Properties predicted by machine learning for possibly hypothetical materials

## Lu₂SiO₅ (LSO) [Fmmm, no. 69]
ML-r²SCAN results
αe: 10.8 Å³ per formula unit

## KNaMgP₂O₇ [P2₁, no. 4]
ML-HSE results
αe: 11.3 Å³ per formula unit

## Sr₃CoNb₂O₉ [P3̄m1, no. 164]
ML-r2SCAN+U and HSE06 results
αe: 24.4 Å³ per formula unit

## SnZnF₆ [R3̄, no. 148]
ML-r²SCAN results
αe: 7.4 Å³ per formula unit